Neural-network predictions for known or invented materials (not first-principles results)

TiPa3As2(110) surface [Immm, #71] by ML-r²SCAN → mean in-plane tensile surface stress 1.32 N/m
C13H14BN3O [P1, #1] by ML-r2SCAN+rVV10 shifted to the HSE06 gap → Δn(589 nm) 0.228
MnV2Ni [Ama2] by ML-r²SCAN → avg. Im ε_inter for λ from 800 to 2500 nm 58.3
Ta2C(0001) [P-3m1] contact to Te(10-10) [P3121] by ML-r2SCAN+rVV10 with HSE06 band edges (remark: this method failed a lab check) → Schottky barrier height for holes 0.12 eV